Estimates for ideal, clean interfaces

formula; method; remark; work of separation [J m-2]
tetragonal Sn(100) grown on rhombohedral RbSmO₂(0001); surrogate r2SCAN+rVV10; this method failed a lab check: work of separation; 0.33
TiSi₂(111) (Fddd) grown on orthorhombic CrSBr(001); surrogate r2SCAN+rVV10; this method failed a lab check: work of separation; 0.27